Rough figures, taken from calculations and perturbed at random.

As for Ga for Si in plane 2 (site 2, with 4 Si as neighbours) at a contact of amorphous Ti0.33Si0.67 on Si, sample 4, the ΔΦBn with approximate r2SCAN (VASP, unrelaxed, k points: 4) comes out at 0.47 eV.
Q: What is the approximate r²SCAN E_seg (relative to bulk Si₀.₂₅Ge₀.₇₅) for substitutional Al on Ge or Si sites at the Ge/Si₀.₂₅Ge₀.₇₅(001) interface (2D concentration of 1.59×10¹⁴ atoms per cm²) (remark: the alloy is an ordered stand-in)? A: -0.13 eV.
Approximate HSE06 pair binding energy (neutral pair from neutral constituents, positive if bound) for the gallium-tantalum pair (Ga_Hf–Ta_Hf) in HZO (Pc, alloy in an ordered configuration): 4.7 eV.
Q: What is the approximate HSE06 pair binding energy (Ta_Hf²⁻ + Oᵢ²⁻ -> (Ta_Hf-Oᵢ)⁴⁻, positive if bound) for Ta on Hf's site next to interstitial O in HfZrO4 (Pc, an ordered alloy) (remark: the host may rearrange around Ta_Hf–O_i(-4); some electrons of Ta_Hf–O_i(-4) may be the host's own)? A: about 0.1 eV.
What does approximate r2SCAN (VASP, relaxed, spin orbit: False) give for the segregation energy relative to the bulk of Sn for Si in the film (site 9, with 6 Ti and 3 Si as neighbours) at a contact of amorphous Ti0.50Si0.50 on Si, sample 1? 0.79 eV.
If you need the solute segregation energy at the strongest trapping site for copper containing dissolved nickel at 400 kelvin, approximate r²SCAN gives about -0.23 eV.
For interstitial beryllium diffusion in gallium(III) nitride (P6₃mc, wurtzite, charge state +2), the 3D migration energy Em (upper bound) expected from approximate r²SCAN is 2.3 eV.
With approximate r²SCAN, the E_seg (relative to bulk In₀.₅Al₀.₅P) for the In₀.₅Al₀.₅P/In₀.₅Ga₀.₅P(001) heterojunction with an interfacial Bi_P defect (2D concentration of 0.78×10¹⁴ atoms per cm²) is about -0.3 eV.
The approximate HSE06 functional places the metastable transition level ε(2−/3−) measured from the VBM for the fluorine-vacancy pair (F_O–Va_Hf) in ferroelectric orthorhombic hafnia (remark: F_O–v_Hf can rearrange into a lower defect) at about 1.50 eV.
Evaluating the pair binding energy (B_Si⁻ + Naᵢ⁺ -> (B_Si-Naᵢ)⁰, positive if bound) for the boron-sodium pair (B_Si–Naᵢ) in quartz (silicon dioxide) (P3₂21) with approximate PBE0 gives 1.7 eV.
[approximate r2SCAN+rVV10 with HSE06 band edges] The barrier height for electrons going from GaP to InSe for InSe (0001) (P-6m2) grown on cubic GaP (111)B is -1.91 eV.
The approximate HSE06+SOC number for the segregation energy relative to the bulk of a substitutional gallium impurity at the amorphous-Ti₀.₅₀Si₀.₅₀-on-Si contact (sample 6, atomic plane 1, Si site 1, first shell of 2 Ti and 4 Si) is -0.8 eV.
This section concerns Bi in place of Si at the interface of GaP on Si(001) (1.69×10¹⁴ per cm²), whose ΔE_seg (bulk Si → interface) in approximate r²SCAN is 0.0 eV.
The value we adopt for the approximate HSE06 pair binding energy (neutral pair from neutral constituents, positive if bound) of the aluminum-scandium pair (Al_Zr–Sc_Zr) in monoclinic zirconium dioxide (P2₁/c) (remark: the host may rearrange around Al_Zr–Sc_Zr(0)) is about 1.48 eV.
Using approximate HSE06, we find that the E_seg (relative to bulk Si₀.₇₅Ge₀.₂₅) for Sb replacing Ge or Si at the interface between Si₀.₇₅Ge₀.₂₅ and the Si(001) substrate (2D concentration of 1.69×10¹⁴ atoms per cm²) (remark: the alloy is an ordered stand-in) is about -0.04 eV.
With the approximate r²SCAN functional, the metastable transition level ε(2+/+) measured from the VBM for the oxygen-tellurium pair (O_As–Te_As) in zinc-blende aluminum arsenide works out to 0.76 eV.
